Estimated by a model fitted to DFT

Task: estimate the ML-r2SCAN+rVV10 result for a FeAl6 (111)/LiGa (100) junction.
Answer: work of separation 1.6 J/m²

Task: estimate the ML-r2SCAN+rVV10 result for a CdCN2 (01-12)/AlF3 (01-12) junction.
Answer: work of separation 0.38 J/m²

Task: estimate the ML-r2SCAN+rVV10 result for Fm-3m Pd(111) on Pnma LaYO3(100) (remark: this method failed a lab check: work of separation).
Answer: work of separation 1.63 J/m²

Task: estimate the ML-r2SCAN+rVV10 result for an YNi2 (100)/Cr3C2 (100) junction.
Answer: work of separation 3.81 J/m²

Task: estimate the ML-r2SCAN+rVV10 result for a ZrB12 (110)/IrSb3 (110) junction (remark: this method failed a lab check: work of separation).
Answer: work of separation 2.3 J/m²

Task: estimate the ML-r2SCAN+rVV10 result for a fcc Co (111)/c-BN (111)A junction (remark: this method failed a lab check: work of separation).
Answer: work of separation 3.77 J/m²

Task: estimate the ML-r2SCAN+rVV10 result for a NbIr3 (100)/V3Sb (100) junction.
Answer: work of separation 5.01 J/m²

Q: What does ML-r2SCAN+rVV10 give for a Li (110)/CaO (100) junction (remark: this method failed a lab check: work of separation)?
A: The work of separation is 0.73 J/m².